Machine-learning estimates, not calculations

P63/mmc Sr(10-10) on Fddd TiSi2(010) / surrogate r²SCAN+rVV10 / work of separation 1.87 J/m²
hexagonal Ti3AlC2(0001) with a cubic Li(110) overlayer / surrogate r²SCAN+rVV10 / work of separation 1.93 J/m²
trigonal Sc2C(0001) with a cubic AuZn(111) overlayer / surrogate r²SCAN+rVV10 / work of separation 3.09 J/m²
hexagonal Zr(0001) with a trigonal V6C5(0001) overlayer / surrogate r²SCAN+rVV10 / work of separation 5.25 J/m²
P63mc ZnS(0001)B on P-3m1 HfS2(0001) / surrogate r²SCAN+rVV10 / work of separation 0.18 J/m²
monoclinic Y2Si2O7(110) with a hexagonal YGa2(10-11) overlayer / surrogate r²SCAN+rVV10 (remark: this method failed a lab check: work of separation) / work of separation 1.32 J/m²
cubic Al(100) with a cubic NdTe(100) overlayer / surrogate r²SCAN+rVV10 / work of separation 1.23 J/m²
cubic AlSb(111)B with a rhombohedral Sb(0001) overlayer / surrogate r²SCAN+rVV10 (remark: this method failed a lab check: work of separation) / work of separation 0.45 J/m²
orthorhombic YGe(111) with a tetragonal V3B2(201) overlayer / surrogate r²SCAN+rVV10 / work of separation 3.11 J/m²
cubic GaN(110) with an orthorhombic ScGe(111) overlayer / surrogate r²SCAN+rVV10 (remark: this method failed a lab check: work of separation) / work of separation 2.58 J/m²
cubic MgO(100) with a tetragonal Ta2Se(001) overlayer / surrogate r²SCAN+rVV10 (remark: this method failed a lab check: work of separation) / work of separation 0.42 J/m²
hexagonal Mg(10-11) with a cubic Co2FeAl(110) overlayer / surrogate r²SCAN+rVV10 / work of separation 2.51 J/m²
Pca21 HfO2(100) on I41/a CaWO4(001) / surrogate r²SCAN+rVV10 / work of separation 2.46 J/m²
R-3m Ti5Al2C3(0001) on Fm-3m TbTe(100) / surrogate r²SCAN+rVV10 / work of separation 2.14 J/m²
hexagonal Si3N4(10-10) with a hexagonal Cd(0001) overlayer / surrogate r²SCAN+rVV10 (remark: this method failed a lab check: work of separation) / work of separation 1.4 J/m²
rhombohedral KNdTe2(10-11) with a hexagonal Re(10-10) overlayer / surrogate r²SCAN+rVV10 (remark: this method failed a lab check: work of separation) / work of separation 1.35 J/m²
cubic RbH(100) with a cubic LaRu2(100) overlayer / surrogate r²SCAN+rVV10 (remark: this method failed a lab check: work of separation) / work of separation 0.96 J/m²
rhombohedral RbLaS2(10-14) with a cubic Ni(111) overlayer / surrogate r²SCAN+rVV10 (remark: this method failed a lab check: work of separation) / work of separation 1.27 J/m²
orthorhombic FeB(001) with a cubic Au(110) overlayer / surrogate r²SCAN+rVV10 / work of separation 2.82 J/m²
cubic Fe(111) with a cubic ScNi2(111) overlayer / surrogate r²SCAN+rVV10 / work of separation 3.95 J/m²
orthorhombic Bi2MoO6(120) with a hexagonal Mg(0001) overlayer / surrogate r²SCAN+rVV10 (remark: this method failed a lab check: work of separation) / work of separation 2.03 J/m²
InSe(0001) [P63/mmc] with a tetragonal PtS(100) overlayer / surrogate r²SCAN+rVV10 / work of separation 0.67 J/m²
tetragonal CoPt(100) with a cubic ZrIr3(111) overlayer / surrogate r²SCAN+rVV10 / work of separation 4.27 J/m²
tetragonal WO3(001) with a tetragonal TaNi2(110) overlayer / surrogate r²SCAN+rVV10 (remark: this method failed a lab check: work of separation) / work of separation 1.44 J/m²
P6/mmm ZrB2(11-20) on I-42m Zr3GeO8(001) / surrogate r²SCAN+rVV10 (remark: this method failed a lab check: work of separation) / work of separation 2.02 J/m²
cubic FeCo(110) with a cubic VH2(110) overlayer / surrogate r²SCAN+rVV10 / work of separation 4.05 J/m²
tetragonal Pt2Si(101) with a tetragonal Mn2Au(110) overlayer / surrogate r²SCAN+rVV10 / work of separation 2.64 J/m²
P-6m2 WN(10-12) on P63/mmc Hf2S(0001) / surrogate r²SCAN+rVV10 / work of separation 4.62 J/m²
tetragonal HfH2(101) with a tetragonal NbIr(110) overlayer / surrogate r²SCAN+rVV10 / work of separation 3.7 J/m²
tetragonal PdHg(110) with a rhombohedral Bi(01-15) overlayer / surrogate r²SCAN+rVV10 / work of separation 1.1 J/m²
monoclinic Ga4GeO8(20-1) with a cubic ZnS(110) overlayer / surrogate r²SCAN+rVV10 / work of separation 0.31 J/m²
tetragonal Cu2HgSiTe4(001) with a hexagonal MgB2(10-11) overlayer / surrogate r²SCAN+rVV10 (remark: this method failed a lab check: work of separation) / work of separation 0.97 J/m²